Approximate values from a learned model for materials that may not exist:

compound & space group & system & theory & remark & result \\
\hline
Y₀.₅Bi₀.₅ScO₃/CaSnO₃, (001) orientation, at the in-plane lattice constant of KNbO₃ & - & - & an ML model of a dielectric-dependent hybrid with spin–orbit coupling & this method failed a lab check & conduction band offset ΔEc (positive if lower in the first layer) -1.09 eV \\
Mg5TlO6 & C2/m & interstitial Tl & ML-DFT-HSE06 & further charges may be stable & (0/+) level relative to the valence band maximum 1.73 eV \\
As₁₄Ge₂₈Sb₁₅Se₁₅Te₂₈ glass & - & - & an ML model of a learned potential & - & density (d) 5.25 g/cm³ \\
cubic Sc₂O₃(100)/monoclinic Y₂SiO₅(10-1) interface & - & - & ML-r2SCAN+rVV10 with HSE06 band edges & - & valence band offset ΔEv (positive if lower in the substrate) 0.42 eV \\
lanthanum oxyfluoride & P2₁/m, monoclinic & V_O center & ML-DFT-HSE06 & further charges may be stable & (0/+) level relative to the valence band maximum 4.70 eV \\
InP0.6875Sb0.3125/In0.5625Al0.0625Ga0.375As on CdS0.5625Te0.4375(110) & - & - & ML-HSE06 with spin–orbit coupling & this method failed a lab check & valence band offset ΔEv (positive if lower in the second layer) 0.04 eV \\
Ge0.90625Sn0.09375/In0.3125Al0.6875As0.25P0.75 on Si0.03Ge0.97(001) & - & - & ML-HSE06 with spin–orbit coupling & this method failed a lab check & valence band offset ΔEv (positive if lower in the second layer) 1.44 eV \\
Y₈Hf₃Ta₆CoGe₁₄ & P4/mmm, tetragonal & - & ML-DFT-r2SCAN & - & room-temperature resistivity 72 micro-ohm cm \\
Ge₁₆Se₁₀Te₇₄ glass & - & - & ML-r2SCAN+rVV10 & a learned potential made the glass & formation energy 0.06 eV/atom \\
NbV5C3 & C2/m & (021) surface & ML-DFT-r2SCAN & - & surface formation energy 2.98 J m⁻² \\
Cmcm NbB(010) on Cc Cu2GeSe3(010) & - & - & ML-r2SCAN+rVV10 with HSE06 band edges & this method failed a lab check & electron Schottky barrier 0.01 eV \\
CdMgSe (Cd content 68.75%)/HgCdSe (Hg content 12.5%), (110) orientation, at the in-plane lattice constant of GaSb & - & - & ML-HSE06 with spin–orbit coupling & this method failed a lab check & conduction band offset ΔEc (positive if lower in the first layer) -0.47 eV \\